C26H26S2 in P-1, No. 2 by ML-r2SCAN+rVV10 shifted to the HSE06 gap -> Abbe number 11
Ga2CuMnS5 in Cmc21, No. 36 by ML-r2SCAN -> rms Fermi velocity 1.8 ×10⁵ m/s
Ta2Ni3S8 in Pbam, As on S's site, in the growth that favours it most by ML-r2SCAN with HSE06 band edges (remark: further charges may be stable) -> formation energy with Fermi level at valence band top (charge 0) 1.3 eV
LiLaTh2N4 in Cmcm, No. 63 by ML-r2SCAN shifted to the HSE06 gap -> efficiency of an ideal solar cell 0.5 μm thick by direct absorption 13 %
PbCd2ZnSe4 in I-4, No. 82 by ML-r2SCAN+rVV10 and r2SCAN -> largest shear d 34 pC/N
BaLi4AgSnPb in P1 by ML-r2SCAN -> cohesive energy 2.5 eV/atom
YAlTe2Se in Pnma, No. 62 by ML-r2SCAN+rVV10 and r2SCAN -> hole polaron mass 0.7 m_e
CuZn2GaS4 in I-42m, No. 121 by ML-r2SCAN -> hole polaron binding 35 meV